Formula & Space group & Functional & Result \\
\hline
Sr7I2F12 & P-1, No. 2 & ML-r²SCAN & high-frequency dielectric constant ε∞ (r2SCAN) 2.58 \\
HgZn2Te3 & Cc, No. 9 & ML-r2SCAN and r2SCAN+rVV10 & ion-clamped dielectric constant 9.3 \\
NiV2(PO4)3 & P-1 & ML-HSE06, on the structure from r2SCAN+U & ion-clamped dielectric constant 3.74 \\
Ge2MoO5 & C2/m, No. 12 & ML-r²SCAN & high-frequency dielectric constant ε∞ (r2SCAN) 4.37 \\